# Machine-learning estimates for known or invented materials (not calculations)

PdSn on Si(001)
functional: ML-r2SCAN with HSE06 band edges
remark: this method failed a lab check
electron barrier: 0.63 eV

LaSn3 on InAlP2(110)
functional: ML-r2SCAN with HSE06 band edges
remark: this method failed a lab check
electron barrier: 1.13 eV

Pt2Ga3 on Si(111)
functional: ML-r2SCAN with HSE06 band edges
remark: this method failed a lab check
electron barrier: 0.72 eV

Hf5Si3 in contact with AlGaN2(000-1)
functional: ML-r2SCAN with HSE06 band edges
remark: this method failed a lab check
electron barrier: 1.64 eV